Estimated by a model fitted to DFT

theta-Al2O3 in C2/m, interstitial N adjacent to Sn on the Al site | ML-predicted HSE06 hybrid DFT (remark: shallow levels aren't counted) | ε(0/2−) − E_v 5.68 eV
rutile SnO2 in P42/mnm, Se on the O site adjacent to C on the Sn site | surrogate HSE06 hybrid DFT (remark: shallow levels aren't counted) | ε(4+/2+) − E_v 0.92 eV
β-Si3N4 in P63/m, Ge on Si's site next to P on Si's site | ML-estimated HSE06 hybrid DFT | binding energy E_b (isolated defects minus complex) for Ge_Si^2- + P_Si^1- -> (Ge_Si–P_Si)^3- -0.2 eV
HfO2 in P21/c, interstitial Cr diffusion, monoclinic, charge state +2 | ML-estimated r2SCAN meta-GGA | migration barrier 2.79 eV
4H-SiC in P63mc, Ag on Si's site next to O on Si's site | estimated HSE06 hybrid DFT | binding energy E_b (isolated defects minus complex) for Ag_Si^0 + O_Si^1+ -> (Ag_Si–O_Si)^1+ 1.85 eV
rutile GeO2 in P42/mnm, Be on Ge's site next to interstitial F | ML-HSE06 hybrid DFT | binding energy E_b (isolated defects minus complex) for Be_Ge^0 + F_i^1+ -> (Be_Ge–F_i)^1+ 1.81 eV
2H-WSe2, Mg on the W site adjacent to Ge on the W site | ML-HSE06 hybrid DFT | binding energy E_b (isolated defects minus complex) for Ge_W^0 + Mg_W^0 -> (Ge_W–Mg_W)^0 0.47 eV
A-La2O3, Ga on the La site adjacent to Cl on the O site | ML-HSE06 hybrid DFT | binding energy E_b (isolated defects minus complex) for neutral pair from neutral constituents 1.32 eV
Y3Al5O12 in Ia-3d, interstitial Nb diffusion, garnet, charge state +3 | ML-predicted HSE06 hybrid DFT | migration barrier 1.41 eV
rutile TiO2, Nb on the Ti site adjacent to Na on the Ti site | ML-estimated HSE06 hybrid DFT (remark: shallow levels aren't counted) | E_c − ε(1+/0) 3.09 eV
ZnTe in F-43m, Ti–vacancy pair moving on the Zn sublattice, zinc-blende, charge state -1 | surrogate HSE06 hybrid DFT | migration barrier 1.5 eV
InGaZnO4 in P2/m, interstitial As diffusion, ordered crystalline, charge state +5 | ML-HSE06 hybrid DFT | migration barrier 1.96 eV
Si-I, interstitial Mn adjacent to interstitial H | ML-predicted HSE06 hybrid DFT (remark: shallow levels aren't counted) | ε(1+/0) − E_v 0.67 eV
zinc-blende GaAs in F-43m, P on As's site next to interstitial vanadium (V, which isn't a vacancy) | ML-estimated HSE06 hybrid DFT | binding energy E_b (isolated defects minus complex) for P_As^0 + vanadium_i^0 -> (P_As–vanadium_i)^0 0.2 eV
ZrO2 in P21/c, Ba–vacancy pair moving on the Zr sublattice, monoclinic, charge state -6 | estimated r2SCAN meta-GGA | migration barrier 3 eV
zinc-blende Si0.5Ge0.5, P on the Ge site adjacent to Cr on the Si site, ordered alloy | ML-predicted HSE06 hybrid DFT | binding energy E_b (isolated defects minus complex) for Cr_Si^0 + P_Ge^1+ -> (Cr_Si–P_Ge)^1+ 0.4 eV
zinc-blende GaP in F-43m, Al on Ga's site next to Cl on P's site | surrogate HSE06 hybrid DFT (remark: shallow levels aren't counted) | ε(1+/0) − E_v 1.49 eV
bixbyite Y2O3, Zn on the Y site adjacent to Zn on the Y site | surrogate HSE06 hybrid DFT | binding energy E_b (isolated defects minus complex) for Zn_Y^3- + Zn_Y^1- -> (Zn_Y–Zn_Y)^4- -0.28 eV
ordered Hf0.5Zr0.5O2 in Pc, W on the Zr site adjacent to In on the Hf site, ordered alloy | ML-predicted HSE06 hybrid DFT (remark: shallow levels aren't counted) | ε(1+/0) − E_v 3.32 eV
wurtzite GaN, N self-interstitial adjacent to Sc on the Ga site | estimated HSE06 hybrid DFT (remark: shallow levels aren't counted) | E_c − ε(0/1−) 0.76 eV
beta-Ga2O3 in C2/m, Mn on Ga's site next to S on O's site | ML-HSE06 hybrid DFT (remark: shallow levels aren't counted) | ε(2+/1+) − E_v 1.63 eV
alpha-quartz SiO2, interstitial Na adjacent to a Si monovacancy | estimated HSE06 hybrid DFT | binding energy E_b (isolated defects minus complex) for V_Si^1- + Na_i^1+ -> (V_Si–Na_i)^0 2.47 eV
Sc2O3 in Ia-3, interstitial Nb diffusion, bixbyite, charge state +5 | surrogate r2SCAN meta-GGA | migration barrier 2.45 eV
HfSiO4 in I41/amd, Zn on Si's site next to a vacancy of Hf | ML-HSE06 hybrid DFT | binding energy E_b (isolated defects minus complex) for neutral pair from neutral constituents 1.82 eV